A fitted model's guesses for materials that may not exist:

At the ML-r2SCANh level, Sn15ZrMg16N32 (space group C2/c) shows an enthalpy of formation of -0.51 eV per atom.
According to an ML model of a dielectric-dependent hybrid + SOC, a Ba0.5Pb0.5Hf0.75Ti0.25O3/PbHf0.5Zr0.5O3 heterostructure (substrate: LaScO3(001)) (remark: this method failed a lab check) has a conduction band offset E_c(PbZr0.5Hf0.5O3) − E_c(Ba0.5Pb0.5Hf0.75Ti0.25O3) of -0.19 eV.
According to ML-PBEsol + SOC, ordered YSb0.75As0.25 (space group Cmmm) has an intrinsic resistivity at 300 K of 26.8 micro-ohm cm.
At the ML-r2SCAN+rVV10 level, silver copper sulfide (space group Cmcm) shows a bulk modulus B_0 of 56 GPa.